Learned estimates of DFT results

formula & space group & system & functional & result \\
\hline
LaPO₄ (lanthanum phosphate) & P6₂22, #180 & T = 300 K & ML-r2SCAN meta-GGA & monoisotopic lattice thermal conductivity 4.0 W/m-K \\
WGeO₃ & R-3, #148 & - & ML-r2SCAN+rVV10 & κ_L (avg., isotopically pure, 300 K, r2SCAN-BTE) 13.4 W/m-K \\
Li2BaSe2 & I4/mmm & temperature: 300 & ML-r2SCAN+rVV10 & κ_L (avg., isotopically pure, 300 K, r2SCAN-BTE) 3.6 W/m-K \\
AgAsO2 & R-3m & at 300 K & ML-r2SCAN meta-GGA & monoisotopic lattice thermal conductivity 4.1 W/m-K \\